Values estimated by a neural network.

a-S₀.₈₅Mo₀.₁Se₀.₀₅; ML-r2SCAN+rVV10 (remark: a learned potential made the glass); Young's modulus (Y): 13.1 GPa
amorphous Si49B42Zn9 oxide; ML-r2SCAN+rVV10 (remark: a learned potential made the glass); Young's modulus (Y): 43.7 GPa
Fe₀.₇₆Ge₀.₂₄ metallic glass; ML-r2SCAN (remark: a learned potential made the glass; the modulus is about 15% above a fully relaxed glass's); Young's modulus (Y): 127 GPa
a-Ta₀.₃₁Zr₀.₂₉Hf₀.₂₂La₀.₁₈O₂.₀₆; ML-r2SCAN+rVV10 (remark: a learned potential made the glass); Young's modulus (Y): 113 GPa